Estimated by a model fitted to DFT

[ML-r2SCAN+rVV10] Zr(0001) on TiSi-ended Ti5Si3(10−11) (Mn5Si3 structure) (remark: this method has passed no lab check, and failed one on pairs that react): work of separation = 3.52 J/m2
[ML-r2SCAN+rVV10] TiSi2-type RuAl2(001)/trigonal HfS2(0001) interface: work of separation = 0.69 J/m2
[ML-r2SCAN+rVV10] orthorhombic Rb2P3(111)/rhombohedral GeTe(11-20) interface: work of separation = 0.49 J/m2
[ML-r2SCAN+rVV10] hcp Tl(0001)/cubic BaZrO3(100) interface (remark: this method failed a lab check: work of separation): work of separation = 0.61 J/m2
[ML-r2SCAN+rVV10] L21 Co2MnAl(100)/fcc Au(111) interface: work of separation = 3.38 J/m2
[ML-r2SCAN+rVV10] Fd-3m MgAl2O4(111) on R-3m Al4C3(0001): work of separation = 1.88 J/m2
[ML-r2SCAN+rVV10] cubic ScPtSb(100)/SiC(100) (F-43m) interface: work of separation = 3.65 J/m2
[ML-r2SCAN+rVV10] hexagonal Ti2InN(0001)/trigonal CaZn2P2(0001) interface (remark: this method failed a lab check: work of separation): work of separation = 2.89 J/m2
[ML-r2SCAN+rVV10] tetragonal TaMoN(001)/tetragonal ZrSiS(001) interface: work of separation = 1.13 J/m2
[ML-r2SCAN+rVV10] orthorhombic HfSi2(010)/hexagonal LaCu2(0001) interface: work of separation = 3.35 J/m2
[ML-r2SCAN+rVV10] CsCl-type HoHg(110)/ferroelectric orthorhombic HfO2(100) interface (remark: this method failed a lab check: work of separation): work of separation = 1.86 J/m2
[ML-r2SCAN+rVV10] Pt3Sn(111) bonded to SiC(10−10) (4H structure) (remark: this method failed its lab check): work of separation = 3.42 J/m2
[ML-r2SCAN+rVV10] I-43d Cu15Si4(100) on Fd-3m ScNi2(100): work of separation = 3.66 J/m2
[ML-r2SCAN+rVV10] Pm-3m VTc(111) on Pmn21 Cu2ZnSiS4(010) (remark: this method failed a lab check: work of separation): work of separation = 2.24 J/m2
[ML-r2SCAN+rVV10] Pm-3m ScAl3(110) on I41/amd Sn(100): work of separation = 1.85 J/m2
[ML-r2SCAN+rVV10] tetragonal CuAu(110)/monoclinic Pt3Si(10-1) interface: work of separation = 2.82 J/m2